Rough figures, taken from calculations and perturbed at random.

Approximate HSE06 + spin-orbit coupling | the ZnSe–Ge$_{1-x}$Sn$_x$ (x = 0.0625) heterointerface grown on Ge(110) (remark: this method failed a lab check: barrier for electrons) | electron barrier from the first layer into the second | 0.02 eV
Entry for the β-Al$_{0.5}$In$_{0.25}$Ga$_{1.25}$O$_3$–β-Ga$_2$O$_3$ heterointerface grown on β-Ga$_2$O$_3$(001): approximate dielectric-dependent hybrid + spin-orbit coupling electron barrier from the first layer into the second = about -0.07 eV.
In approximate HSE06 + spin-orbit coupling, the electron barrier from the first layer into the second associated with the In$_{0.25}$Al$_{0.6875}$Ga$_{0.0625}$Sb–In$_{0.625}$Ga$_{0.375}$As$_{0.4375}$Sb$_{0.5625}$ heterointerface grown on GaSb(001) is -0.77 eV.
Approximate dielectric-dependent hybrid + spin-orbit coupling predicts the electron barrier from the first layer into the second for the PbHf$_x$Ti$_{1-x}$O$_3$ (x = 0.75)–Ca$_{0.5}$Pb$_{0.5}$Sn$_{0.5}$Ti$_{0.5}$O$_3$ heterointerface grown on Ca$_{0.5}$Pb$_{0.5}$Sn$_{0.5}$Ti$_{0.5}$O$_3$(001) (remark: this method failed a lab check: barrier for electrons) to be about 0.79 eV.
Approximate HSE06 + spin-orbit coupling electron barrier from the first layer into the second for In0.875Al0.125As/In0.9375Ga0.0625P on In0.9375Ga0.0625P(001): 0.24 eV.
Going by approximate HSE06 + spin-orbit coupling, the electron barrier from the first layer into the second for the In$_{0.3125}$Al$_{0.5625}$Ga$_{0.125}$P–In$_x$Al$_{1-x}$P (x = 0.1875) heterointerface grown on GaAs(001) should be about 0.01 eV.
For In0.25Ga0.75As/In0.5Al0.1875Ga0.3125P on GaAs(001), approximate HSE06 + spin-orbit coupling gives the electron barrier from the first layer into the second as about 0.6 eV.
